Surrogate-model predictions

Within estimated r²SCAN+rVV10, cubic zirconia (111) deposited on barium chloride (001) is found to have a work of separation (WoS) of 0.5 J/m^2.

Within estimated r²SCAN+rVV10, cerium (001) bonded to platinum silicide (011) (MnP type) (remark: this method has passed no lab check, and failed one on pairs that react) is found to have an interfacial cleavage energy of 3.3 J/m^2.